Estimated by a model fitted to DFT

With estimated HSE06, we obtain for Ge on Al's site next to interstitial Li in alpha-Al2O3 in R-3c a binding energy (positive if they attract) (Ge_Al(+1) + Li_i(+1) → Ge_Al–Li_i(+2)) of -0.38 eV.

Calculations on Sb on C's site next to interstitial N in 4H-SiC in P63mc with ML-predicted HSE06 yield a binding energy (positive if they attract) (Sb_C(+1) + N_i(+1) → Sb_C–N_i(+2)) of -0.4 eV.

Calculations on a vacancy of Ga next to interstitial N in beta-Ga2O3 in C2/m with estimated HSE06 (remark: shallow levels aren't counted) yield a transition level above valence band (+2/+1) of 1.41 eV.

With ML-HSE06, we obtain for the Al-O pair (Al_In–O_P) in zinc blende InP a binding energy (positive if they attract) (Al_In(0) + O_P(0) → Al_In–O_P(0)) of 0.2 eV.

With ML-estimated HSE06, we obtain for the Ca-Mn pair (Ca_Al–Mn_Al) in wurtzite AlN in P63mc, No. 186 (remark: shallow levels aren't counted) a transition level above valence band (+1/0) of 1.17 eV.

With estimated HSE06, we obtain for the I-La pair (I_O–La_Hf) in monoclinic HfO2 in P21/c, No. 14 (remark: shallow levels aren't counted) a transition level above valence band (+4/+2) of 0.73 eV.

Calculations on the Ta-F pair (Ta_Ga–F_i) in monoclinic InGaZnO4 in P2/m, No. 10 (an ordered alloy) with ML-estimated HSE06 (remark: shallow levels aren't counted) yield a transition level above valence band (+2/+1) of 0.23 eV.

With ML-estimated HSE06, we obtain for Ga on As's site next to Y on Ga's site in zinc-blende GaAs in F-43m a binding energy (positive if they attract) (Ga_As(-2) + Y_Ga(0) → Ga_As–Y_Ga(-2)) of -0.03 eV.

Calculations on the Cl-Cl pair (Cl_N–Cl_O) in sinoite (Si2N2O) with ML-estimated HSE06 yield a binding energy (positive if they attract) (Cl_N(0) + Cl_O(+1) → Cl_N–Cl_O(+1)) of 0.6 eV.

Calculations on Ge on Sc's site next to interstitial Mn in cubic Sc2O3 in Ia-3 with estimated HSE06 (remark: shallow levels aren't counted) yield a transition level above valence band (-1/-2) of 5.03 eV.

With ML-estimated r²SCAN, we obtain for Ta migration by the vacancy mechanism in In2O3 in Ia-3 (bixbyite, on In's site, paired with a vacancy of In, charge -1) a migration barrier of 3.26 eV.

With ML-predicted r²SCAN, we obtain for P hopping between interstitial positions in trigonal SiO2 in P3221, No. 154 (α-quartz, q = +5) a migration barrier of 1.89 eV.

Calculations on Si on Sb's site next to Ti on Ga's site in zinc-blende GaSb in F-43m with ML-estimated HSE06 yield a binding energy (positive if they attract) (Si_Sb(-1) + Ti_Ga(+1) → Si_Sb–Ti_Ga(0)) of 0.31 eV.

Calculations on vacancy-assisted diffusion of substitutional Be on B sites in cubic BAs in F-43m, No. 216 (zinc-blende, q = -4) with ML-predicted r²SCAN yield a migration barrier of 3.38 eV.

With ML-r²SCAN, we obtain for As hopping between interstitial positions in cubic GaP in F-43m, No. 216 (zinc-blende, q = 0) a migration barrier of 0.56 eV.

With ML-HSE06, we obtain for the Sc-Se pair (Sc_Zr–Se_O) in monoclinic ZrO2 in P21/c, No. 14 a binding energy (positive if they attract) (Sc_Zr(-1) + Se_O(+2) → Sc_Zr–Se_O(+1)) of 0.89 eV.

Calculations on La on Sn's site next to Sr on Sn's site in rutile SnO2 in P42/mnm with surrogate HSE06 (remark: shallow levels aren't counted) yield a transition level above valence band (-1/-2) of 1.59 eV.

With surrogate HSE06, we obtain for the Nb-Sr pair (Nb_Mg–Sr_Mg) in cubic MgO in Fm-3m, No. 225 a binding energy (positive if they attract) (Nb_Mg(0) + Sr_Mg(0) → Nb_Mg–Sr_Mg(0)) of 0.17 eV.

Calculations on the Mn-K pair (Mn_Zr–K_i) in monoclinic ordered Hf0.5Zr0.5O2 in Pc, No. 7 (an ordered alloy) with estimated HSE06 yield a binding energy (positive if they attract) (Mn_Zr(-3) + K_i(+1) → Mn_Zr–K_i(-2)) of 1.21 eV.

With ML-predicted HSE06, we obtain for the As-Zn pair (As_In–Zn_In) in CuAu-type In0.5Ga0.5As (an ordered alloy) a binding energy (positive if they attract) (As_In(+2) + Zn_In(-1) → As_In–Zn_In(+1)) of 0.53 eV.

With estimated HSE06, we obtain for the N-W pair (N_O–W_Si) in zircon-type HfSiO4 (remark: shallow levels aren't counted) a transition level below conduction band (+7/+6) of 6.93 eV.

Calculations on vacancy-assisted diffusion of substitutional W on Be sites in hexagonal BeO in P63mc, No. 186 (wurtzite, q = -2) with ML-r²SCAN yield a migration barrier of 2.61 eV.

With ML-estimated HSE06, we obtain for a vacancy complexed with vanadium in an interstitial position in Si-I a binding energy (positive if they attract) (between neutral defects) of 3.05 eV.

With ML-estimated HSE06, we obtain for Ta on B's site next to a vacancy of N in BN in F-43m (remark: shallow levels aren't counted) a transition level above valence band (-1/-2) of 5.52 eV.